# Predictions of a model fitted to DFT for possibly hypothetical materials

hexagonal Cu3Zr5Hf (space group P63/mcm) was studied in ML-DFT-r2SCAN, where its interband ε2 (5 eV) equals 8.4.

orthorhombic Ga2CuLaSi (space group Imm2) was studied in ML-DFT-r2SCAN, where its interband ε2 (5 eV) equals 9.

Within ML-DFT-r2SCAN, Ti6GeSb (space group Pm-3) is found to have an interband ε2 (5 eV) of 9.

Within ML-DFT-r2SCAN, tetragonal Sn2IrMg (space group P4/mmm) is found to have an interband ε2 (5 eV) of 10.